These calculated values have been blurred a little, so none is exact

At the approximate HSE06 level, P on C's site next to P on Si's site in 4H-SiC shows a binding energy (positive if they attract) (Fermi level at the valence band's top) of -0.5 eV.
At the approximate HSE06 level, the nearest-neighbour pair of the In_Ga substitutional defect and the Zn_Ga substitutional defect in β-Ga2O3 shows a ε(+1/0) − E_V of 0 eV.
At the approximate HSE06 level, the nearest-neighbour pair of one Ga atom in place of a host Zr atom and a single O vacancy in monoclinic ZrO2 shows a binding energy of the pair in charge state -2 of 1.45 eV.
At the approximate HSE06 level, a complex of Hf replacing an Al atom and a H_i interstitial in alpha-Al2O3 shows a ε(+2/0) − E_V of 4.03 eV.
At the approximate HSE06 level, one Sb atom in place of a host Si atom directly beside C substituting for Si in silicon shows a E_C − ε(+1/0) of 0.06 eV.
According to approximate HSE06, C on Ga's site next to S on N's site in wurtzite GaN (remark: the host may rearrange around C_Ga–S_N(0)) has a binding energy (positive if they attract) (between neutral defects) of 1.29 eV.
At the approximate HSE06 level, a nearest-neighbor pair of S in place of one As atom and Cu in place of one Ga atom in zinc-blende GaAs shows a binding energy of the neutral pair of 1.4 eV.
According to approximate HSE06, Ca on Hf's site next to Ta on Hf's site in m-HfO2 has a binding energy (positive if they attract) (Ca_Hf(-2) + Ta_Hf(0) → Ca_Hf–Ta_Hf(-2)) of -0.05 eV.
At the approximate HSE06 level, P on interstitial sites, q = -1 in BN (zinc-blende) (remark: The r2SCAN search in the smaller supercell gave a path whose top lies 0.3 eV above this path's highest saddle in that same cell) shows a migration barrier (in all three dimensions) of 5.68 eV.